CuLa₂Si in P2₁/m; ML-r²SCAN; reflectivity at 450 nm 47.6 %
NiZnAlLa₂ in P4/nmm; ML-r²SCAN; reflectivity at 450 nm 56.5 %
Ni₂Sc₄P₃ in Amm2; ML-r²SCAN; reflectivity at 450 nm 42.2 %
Sc3RhIn2Al3 in P-62m; ML-r²SCAN; reflectivity at 450 nm 46.2 %
Yb2CuInC in P4/mmm; ML-r²SCAN; reflectivity at 450 nm 45.6 %
Rh₂CoSe₂ in Ibam; ML-r²SCAN; reflectivity at 450 nm 57.7 %
LiY in P63/mmc; ML-r²SCAN; reflectivity at 450 nm 56.5 %
Mo₄Ir₂TaTi₂ in C2/m; ML-r²SCAN; reflectivity at 450 nm 58.9 %
Al₃TaZr₄ in P4/mmm; ML-r²SCAN; reflectivity at 450 nm 55.8 %
ZrAg3Au in P21/m; ML-r²SCAN; reflectivity at 450 nm 48.7 %
W₂IrVMnTi₂Zr in P4₂/mmc; ML-r²SCAN; reflectivity at 450 nm 55.1 %
Ba₄Al₇Ge₂W₇ in P4mm; ML-r²SCAN; reflectivity at 450 nm 49.5 %
Sc₂SbTe in R3m; ML-r2SCAN+rVV10; reflectivity at 450 nm 38.2 %
Au₄Ni₃MgLa₂ in P4̄m2; ML-r²SCAN; reflectivity at 450 nm 53.2 %
Zn₅AuMg₆ in P2/m; ML-r²SCAN; reflectivity at 450 nm 81.9 %
RhCuBe₅ in Amm2; ML-r²SCAN; reflectivity at 450 nm 46.5 %
Rh₄Y in Imma; ML-r²SCAN; reflectivity at 450 nm 62.2 %
Ag₂₁Ni₈CuTm₁₄ in I4/m; ML-r²SCAN; reflectivity at 450 nm 51.8 %
AuAs₃ in Pmm2; ML-r²SCAN; reflectivity at 450 nm 69.9 %
Ta₆ReTb₂ in Pbam; ML-r²SCAN; reflectivity at 450 nm 51.2 %
ScRh5Ga4 in P4/mmm; ML-r²SCAN; reflectivity at 450 nm 45.8 %
LaFeMg in R-3m; ML-r²SCAN; reflectivity at 450 nm 57.1 %
CaHf₅ in Pbam; ML-r²SCAN; reflectivity at 450 nm 53.1 %
Cu₁₈SiGe₃Sb₂ in Pmm2; ML-r²SCAN; reflectivity at 450 nm 54.4 %